Neural-network predictions for known or invented materials.

When the amorphous SiO2/Mn3Ta interface is calculated with ML-DFT-r2SCAN (remark: a learned potential made the glass; this method failed a lab check), the metal gate effective work function is 4.12 eV.

When BaBeO4Zn2 (No. 121) is calculated with ML-DFT-r2SCAN, the average lattice thermal conductivity κ_L at room temperature without isotope scattering (Boltzmann transport equation, r2SCAN) is 5.5 W/(m·K).

We ran ML-r2SCAN+rVV10 on monolayer GeS on PtTe and found that its work of separation without relaxation is 0.35 J/m2.

When a (100)-oriented Co3In3P4 surface (No. 6) is calculated with ML-r2SCAN+rVV10, the specific surface energy is 0.96 J/m2.